Surrogate-model predictions

According to ML-predicted r²SCAN, Co migration by the interstitial mechanism in SnO2 (space group P42/mnm) (rutile, charge +1) has a migration barrier of 0.51 eV. According to estimated HSE06, In_Si-Cl_i in 4H-silicon carbide has a binding energy of the complex (neutral pair from neutral constituents, positive if bound) of 3.51 eV. At the ML-HSE06 level, Ge on Zn's site next to N on Te's site in ZnTe (space group F-43m) shows a binding energy of the complex (neutral pair from neutral constituents, positive if bound) of 1.38 eV. At the ML-estimated HSE06 level, C migration by the interstitial mechanism in Si (space group Fd-3m) (diamond-cubic, charge +2) shows a migration barrier of 0.87 eV. At the ML-estimated HSE06 level, Pd_i migration in beryllium oxide (BeO) (space group P63mc) (wurtzite, +2 charge state) shows a migration barrier of 1.57 eV. According to surrogate HSE06, P on Ga's site next to P on Ga's site in beta-Ga2O3 (space group C2/m) (remark: shallow levels aren't counted) has a charge-state transition level (4+/2+) referenced to the VBM of 2.79 eV. At the ML-HSE06 level, Cu_Hf-Ge_Hf in ordered Hf0.5Zr0.5O2 (space group Pc) (chemically ordered alloy) (remark: shallow levels aren't counted) shows a charge-state transition level (0/-) under the CBM of 4.63 eV. At the surrogate HSE06 level, K_Hf-Cr_i in monoclinic hafnium oxide (space group P21/c) (remark: shallow levels aren't counted) shows a charge-state transition level (2-/3-) referenced to the VBM of 4.54 eV. According to ML-predicted HSE06, Ni_Al-Te_N in wurtzite aluminum nitride (space group P63mc) (remark: shallow levels aren't counted) has a charge-state transition level (0/-) referenced to the VBM of 4.23 eV. At the estimated HSE06 level, In_Y-v_O in cubic yttrium oxide shows a binding energy of the complex (In_Y′′ + v_O′ → (In_Y–v_O)′′′, positive if bound) of 0.87 eV. At the estimated HSE06 level, La_Zn-Sc_Zn in sphalerite (zinc sulfide) shows a binding energy of the complex (p-type limit, E_F = E_v, positive if bound) of -0.25 eV. At the surrogate HSE06 level, P_Al-Ta_Al in corundum (alumina) shows a binding energy of the complex (P_Al•• + Ta_Al•• → (P_Al–Ta_Al)••••, positive if bound) of -1.35 eV.